# A fitted model's guesses for possibly hypothetical materials (not calculations)

crystal & space group & case & functional & result \\
\hline
SrAcAlTiO$_6$ & #129 & - & ML-r²SCANh, of the electrons alone, at long wavelengths & birefringence Δn 0.02 \\
In9Cu3SiSe3S11 & P-4 & (100) surface & ML-r²SCAN+rVV10 & estimated surface electronic gap 0.7 eV \\
Ba$_2$Ti$_2$BiSbAu$_2$ & #8 & - & ML-r²SCAN+rVV10 & stiffness coefficient c$_{44}$ 29 GPa \\
Cs$_2$Cr$_2$O$_7$ & #13 & - & ML-r2SCAN meta-GGA & stiffness coefficient c$_{12}$ 13 GPa \\